Machine-learning estimates, not calculations

Ti8C5 (01-12)/ScSb (100) interface | ML-r2SCAN+rVV10 | work per unit area to separate the interface into two free surfaces 2.29 J m⁻²
NbB2 (0001)/PtCoO2 (0001) interface | ML-r2SCAN+rVV10 | work per unit area to separate the interface into two free surfaces 7.03 J m⁻²